# Estimates from a network trained on simulations (not first-principles results)

Task: estimate the ML-r2SCAN result for Y2O2Te (space group P-3m1).
Answer: shear modulus 58 GPa

Task: estimate the ML-r2SCAN result for HgSr2ZnO4 (space group Imm2).
Answer: shear modulus 34.7 GPa

Task: estimate the ML-r2SCAN result for Ir12SnIn2Y15 (space group Pbam).
Answer: shear modulus 45.2 GPa

Q: What does ML-r2SCAN give for Ni26Sb (space group R-3m)?
A: The shear modulus is 94 GPa.

Task: estimate the ML-r2SCAN result for Au2NiZn4Sr15Ba8 (space group Amm2).
Answer: shear modulus 7.9 GPa

Task: estimate the ML-r2SCAN result for TlZr3C2Te2 (space group R-3m).
Answer: shear modulus 49 GPa

Task: estimate the ML-r2SCAN result for RuCr3BaF11 (space group P4_2/m).
Answer: shear modulus 31.0 GPa

Q: What does ML-r2SCAN give for TaGaN (space group Cmcm)?
A: The shear modulus is 101 GPa.

Task: estimate the ML-r2SCAN result for LaGeBi (space group Cmcm).
Answer: shear modulus 37.2 GPa

Task: estimate the ML-r2SCAN result for FeBi3S6 (space group Pnnm).
Answer: shear modulus 19.4 GPa

Q: What does ML-r2SCAN give for Ti8Ge2Al2N5 (space group R3m)?
A: The shear modulus is 122 GPa.

Q: What does ML-r2SCAN give for Mg6CaSrTe8 (space group R32)?
A: The shear modulus is 16.1 GPa.

Q: What does ML-r2SCAN give for Si3Ni5Ge3Pd10 (space group P2/m)?
A: The shear modulus is 56 GPa.

Task: estimate the ML-r2SCAN+U result for Zn2FeMo3O8 (space group P43212).
Answer: shear modulus 53 GPa

Task: estimate the ML-r2SCAN result for Au2Pd9Y (space group P4/mmm).
Answer: shear modulus 43.9 GPa

Q: What does ML-r2SCAN give for Mg2Sb3TePd12 (space group R-3m)?
A: The shear modulus is 31.6 GPa.

Task: estimate the ML-r2SCAN result for TlC3O3 (space group C2/m).
Answer: shear modulus 9.0 GPa

Task: estimate the ML-r2SCAN result for CdHg3As4O10 (space group Cm).
Answer: shear modulus 13.8 GPa

Q: What does ML-r2SCAN+rVV10 give for SrCaZn2Hg4Te8 (space group I-42m)?
A: The shear modulus is 10.0 GPa.

Q: What does ML-r2SCAN give for Ti18NaBaC12O12 (space group I4/mmm)?
A: The shear modulus is 76 GPa.

Q: What does ML-r2SCAN+rVV10 give for Al5Se (space group C2/m)?
A: The shear modulus is 31.8 GPa.

Task: estimate the ML-r2SCAN result for ZnMgSe2 (space group P3m1).
Answer: shear modulus 21.5 GPa

Q: What does ML-r2SCAN+rVV10 give for AuZn2Bi (space group P4/mmm)?
A: The shear modulus is 12.7 GPa.

Task: estimate the ML-r2SCAN result for Sn4Ni3Th3 (space group I-43d).
Answer: shear modulus 43.3 GPa

Q: What does ML-r2SCAN give for Hf3NiB6Pt9 (space group P4/mmm)?
A: The shear modulus is 93 GPa.

Q: What does ML-r2SCAN give for Os4Al5Sr7O24 (space group P1)?
A: The shear modulus is 99 GPa.

Q: What does ML-r2SCAN+rVV10 give for HgGaI (space group P3m1)?
A: The shear modulus is 7.6 GPa.

Task: estimate the ML-r2SCAN result for ScYSiO (space group P4/nmm).
Answer: shear modulus 42.8 GPa

Q: What does ML-r2SCAN give for Bi3Rh4La2Ge (space group R3m)?
A: The shear modulus is 26.2 GPa.

Q: What does ML-r2SCAN give for Zn2MgTe3 (space group Cmc2_1)?
A: The shear modulus is 19.7 GPa.

Task: estimate the ML-r2SCAN+U result for FeZn6O7 (space group R-3).
Answer: shear modulus 48.3 GPa

Task: estimate the ML-r2SCAN+U result for CoCuAs2O7 (space group P1).
Answer: shear modulus 43.5 GPa